Machine-learning estimates for possibly hypothetical materials.

Calculations on rhombohedral Sc4PdPtCo2 intermetallic in No. 166 with ML-r²SCAN yield a binding energy per atom relative to free atoms (SOC included) of 5.1 eV per atom.
With ML-r²SCAN, we obtain for hexagonal calcium scandium silicide (CaSc2Si6) in No. 191 a C_abs/V of a small sphere in water (700–1350 nm) of 3.6 μm²/μm³.